Ba₂OF₂ (No. 72) | ML-r2SCAN and r2SCAN+rVV10 | ε(0) 9.7
InGaTeSe (No. 187) | ML-r2SCAN and r2SCAN+rVV10 | ε(0) 10.3
CuAl₃P₂S₂ (No. 115) | ML-r2SCAN | ε(0) 8.9
potassium palladium selenide K₂Pd₃Se₄ (No. 70) | ML-r2SCAN | ε(0) 12.1